Surrogate-model predictions

Pm3̄m ScPt₃(110) deposited on C2/m Ga₂O₃(100) | ML-predicted r2SCAN+rVV10 (remark: this method failed a lab check: work of separation) | W_sep: 1.36 J/m²
Fd-3m LuIr2(100) on P63/mmc Nb2AlC(0001) | ML-predicted r2SCAN+rVV10 | W_sep: 5 J/m²
Fe(110)/anti-CdI2-type Nb₂C(0001) | ML-predicted r2SCAN+rVV10 (remark: this method has passed no lab check, and failed one on pairs that react) | W_sep: 5.06 J/m²
F4̄3m InP(110) deposited on R3̄m KYS₂(0001) | ML-predicted r2SCAN+rVV10 | W_sep: 0.21 J/m²
P4/nmm ZrS(001) deposited on Fd3̄m YIr₂(110) | ML-predicted r2SCAN+rVV10 | W_sep: 2.7 J/m²
Pm3̄m MgPd(111) deposited on Pm3̄m Ni₃Ge(111) | ML-predicted r2SCAN+rVV10 | W_sep: 3.02 J/m²
I4/mcm Nb₅Si₃(101) deposited on Pbam Ca₂SnO₄(010) | ML-predicted r2SCAN+rVV10 (remark: this method failed a lab check: work of separation) | W_sep: 3.1 J/m²
P6₃mc GaN(0001)A deposited on P6₃mc ZnS(101̄0) | ML-predicted r2SCAN+rVV10 | W_sep: 1.06 J/m²